Machine-learning estimates for possibly hypothetical materials:

Ag2VSbO6 [P21]; ML-r2SCAN+U; largest atomic magnetic moment 0.77 μ_B
Zr5CuAu6 [Immm]; ML-DFT (r2SCAN); volume 18.8 Å³/atom
Yb2TeO6 [P212121], at 300 K; ML-DFT (r2SCAN); lattice thermal conductivity along [001] 4.9 W/m·K
Hf7FeNiW3 [Amm2]; ML-DFT (r2SCAN); ρ 14.4 g/cm³